Neural-network predictions for real and hypothetical materials (not simulated directly)

| formula | space group | system | method | remark | result |
|---|---|---|---|---|---|
| Bi3InSn2Se8 | C2/m | Ca on Sn's site | ML-DFT-HSE06 | further charges may be stable | (+/0) thermodynamic transition level above the valence band edge 0.01 eV |
| HfFe | P4/nmm | - | ML-DFT-r2SCAN | - | unscreened plasma frequency 4.23 eV |
| copper | Im3̄m | vacancy-mediated Cu self-diffusion, path: the easiest | ML-r²SCAN on a learned potential's paths | - | activation energy for migration 0.72 eV |
| TmSc3O6 | R3 | - | ML-DFT-HSE06 | - | optical dielectric constant 3.93 |
| TlAuZrTe₃ | P2₁/m | - | ML-G0W0 with spin-orbit coupling | - | estimated bandgap energy 0.51 eV |
| Li11PdMo6O24 | P1 | (001) surface | ML-DFT-r2SCAN | - | surface energy 0.38 J/m2 |
| Cu₂Be₂GeO₅ | P2₁/m | - | ML-r²SCAN+rVV10 | - | estimated bandgap energy 1.06 eV |
| Ba₂CuTaO₆ | Fm3̄m | at 300 K | ML-DFT-r2SCAN | - | lattice thermal conductivity without isotope scattering 7.9 W m-1 K-1 |
| Ir (001)/Co-terminated CoSi (111) interface | - | - | ML-r²SCAN+rVV10 | this method failed a lab check | work of interfacial separation per unit area 4.73 J/m2 |
| Li₂ZnGeSe₃S | Cm | - | ML-DFT-r2SCAN | - | compression modulus 41.7 GPa |
| Mn3Ti2TcO9 | Ibam | at 300 K | ML-r²SCAN+U | - | lattice thermal conductivity without isotope scattering 4.5 W m-1 K-1 |